Estimates for ideal, clean interfaces

| Formula | Functional | Remark | Work of separation W_sep [J m-2] |
|---|---|---|---|
| Pm-3n Mo3Si(100) on Pm-3n V3Si(111) | ML-estimated r2SCAN+rVV10 | - | 4.97 |
| film of cubic LaMg2(111) on hexagonal LaZn5(0001) | ML-estimated r2SCAN+rVV10 | - | 2.42 |
| film of monoclinic NbSb2(20-1) on trigonal CaCd2Sb2(10-11) | ML-estimated r2SCAN+rVV10 | this method failed a lab check: work of separation | 0.71 |
| P42/nmc HfO2(100) on P41212 SiO2(100) | ML-estimated r2SCAN+rVV10 | - | 3.04 |
| P6/mmm LaCu2(0001) on R-3m CaCN2(01-12) | ML-estimated r2SCAN+rVV10 | this method failed a lab check: work of separation | 0.82 |
| film of cubic BAs(110) on trigonal BaMg2Bi2(0001) | ML-estimated r2SCAN+rVV10 | - | 0.65 |
| film of cubic TmAu(110) on tetragonal Y2BiO2(001) | ML-estimated r2SCAN+rVV10 | - | 2.04 |
| film of cubic MgAu(100) on C15 YPt2(111) | ML-estimated r2SCAN+rVV10 | - | 2.96 |
| film of hexagonal TiB2(0001) on fluorite-type PrH2(110) | ML-estimated r2SCAN+rVV10 | - | 2.78 |
| Pm-3m TmIn3(100) on Cmcm YGe3(010) | ML-estimated r2SCAN+rVV10 | - | 2.15 |
| film of δ-NbN(100) on tetragonal Ti5Si4(001) | ML-estimated r2SCAN+rVV10 | - | 2.55 |
| Na(110) on CaCO3(10−14) (calcite structure) | ML-estimated r2SCAN+rVV10 | this method failed a lab check: a work of adhesion's change between two substrates | 0.44 |
| Fd-3m NdMg2(100) on Imma Zn2SnO4(001) [spinel (100)] | ML-estimated r2SCAN+rVV10 | this method failed a lab check: work of separation | 2.95 |
| film of tetragonal Hf3Si2(110) on hexagonal ZrB2(10-11) | ML-estimated r2SCAN+rVV10 | - | 4.17 |
| film of tetragonal Dy2O2Te(101) on rhombohedral NiCl2(0001) | ML-estimated r2SCAN+rVV10 | - | 0.44 |
| film of tetragonal WSi2(001) on zircon-type HfSiO4(101) | ML-estimated r2SCAN+rVV10 | this method failed a lab check: work of separation | 1.32 |
| film of δ-NbN(100) on orthorhombic SrSn(111) | ML-estimated r2SCAN+rVV10 | - | 1.05 |
| film of tetragonal Zr2Ni(101) on hexagonal FeSn(20-21) | ML-estimated r2SCAN+rVV10 | - | 3.28 |
| film of L12 HfIr3(111) on TiO2(101) [P42/mnm] | ML-estimated r2SCAN+rVV10 | this method failed a lab check: work of separation | 2.22 |
| film of anti-ThCr2Si2-type Gd2BiO2(101) on rhombohedral TlBiTe2(0001) | ML-estimated r2SCAN+rVV10 | this method failed a lab check: work of separation | 0.45 |
| film of hexagonal Ta2AlC(0001) on cubic Si(100) | ML-estimated r2SCAN+rVV10 | this method failed a lab check: work of separation | 3.97 |
| film of tetragonal CuAu(110) on β-BaCu4S3(011) | ML-estimated r2SCAN+rVV10 | this method failed a lab check: work of separation | 1.39 |
| film of fcc Rh(111) on rock-salt InTe(110) | ML-estimated r2SCAN+rVV10 | - | 2.17 |
| film of cubic Fe(110) on trigonal Te(10-10) | ML-estimated r2SCAN+rVV10 | this method failed a lab check: work of separation | 2.28 |
| film of δ-NbN(100) on fcc Co(100) | ML-estimated r2SCAN+rVV10 | - | 2.54 |
| film of cubic MgAg(100) on chalcopyrite CaGeN2(001) | ML-estimated r2SCAN+rVV10 | this method failed a lab check: work of separation | 1.7 |
| film of WC-type MoP(10-11) on orthorhombic Cr3C2(001) | ML-estimated r2SCAN+rVV10 | - | 4.32 |
| film of hexagonal Ti(0001) on chalcopyrite AgAlTe2(110) | ML-estimated r2SCAN+rVV10 | this method failed a lab check: work of separation | 2.2 |
| film of cubic YIr2(110) on hexagonal TaB2(10-12) | ML-estimated r2SCAN+rVV10 | - | 4.27 |
| film of rhombohedral LiPb(10-11) on orthorhombic Co2Si(100) | ML-estimated r2SCAN+rVV10 | - | 2.65 |
| film of cubic ScPt(110) on tetragonal CaHI(001) | ML-estimated r2SCAN+rVV10 | this method failed a lab check: work of separation | 0.33 |
| Fd-3m Si(111) on F-43m GaN(111)A | ML-estimated r2SCAN+rVV10 | - | 3.58 |